Properties predicted by machine learning for materials that may not exist.

When a Mg dopant on an In site (Mg_In) in Ag2InBSe4 [I-4] is calculated with ML-DD-RSH-CAM (remark: further charges may be stable), the (0/-) thermodynamic transition level above the valence band edge is 0.06 eV.